Estimated by a model fitted to DFT

C15 HfMo<sub>2</sub>(111) on hexagonal WC(10-10) was studied in ML-r2SCAN+rVV10, where its work of separation equals 5.6 J/m².
Ti<sub>2</sub>N(110) covered by CuAu(101) was studied in ML-r2SCAN+rVV10 (remark: this method has passed no lab check, and failed one on pairs that react), where its work of separation equals 3.1 J/m².
Within ML-r2SCAN+rVV10, Ti-terminated Ti<sub>2</sub>AlN(0001) covered by In(101) (remark: this method has passed no lab check, and failed one on pairs that react) is found to have a work of separation of 3.1 J/m².
Within ML-r2SCAN+rVV10, I4/mcm W5Si3(101) on R-3 Mo3Te4(10-11) is found to have a work of separation of 2.1 J/m².